# A fitted model's guesses

ZnCd₂Te₂S [C222₁]; ML-r2SCAN+rVV10; isotope-pure κph at T = 300 K, averaged over directions (BTE, r2SCAN) 3.7 W/(m·K)
PbZnSr₂Se₃S [P1], at 300 kelvin; ML-r2SCAN+rVV10; isotopically pure lattice thermal conductivity 0.99 W/(m·K)
BaGa2O4 [P63]; ML-r2SCAN meta-GGA; isotope-pure κph at T = 300 K, averaged over directions (BTE, r2SCAN) 1.05 W/(m·K)
ordered Sr₃SiSe₁.₇₅S₀.₂₅ [I4̄2d], at 300 kelvin; ML-r2SCAN+rVV10; isotopically pure lattice thermal conductivity 2.11 W/(m·K)
GdAlHfO5 [Pnma], temperature: 300; ML-r2SCAN meta-GGA; isotope-pure κph at T = 300 K, averaged over directions (BTE, r2SCAN) 6.7 W/(m·K)
AmO₂H₂Cl [R3], at 300 kelvin; ML-r2SCAN meta-GGA; isotopically pure lattice thermal conductivity 3.4 W/(m·K)
GaLiGe₂P₄ [I4̄2m], temperature: 300; ML-r2SCAN+rVV10; isotope-pure κph at T = 300 K, averaged over directions (BTE, r2SCAN) 37 W/(m·K)
NaKO [P4/nmm], at 300 kelvin; ML-r2SCAN meta-GGA; isotopically pure lattice thermal conductivity 2.51 W/(m·K)